# Learned estimates of DFT results (not simulated directly)

When BaMgRhIn2 [P4/mmm] is calculated with ML-DFT-r2SCAN, the estimated band gap is 0.00 eV. When In0.92Sr0.08O1.46 glass is calculated with ML-r2SCAN+rVV10 (remark: a learned potential made the glass), the formation energy is -1.86 eV/atom.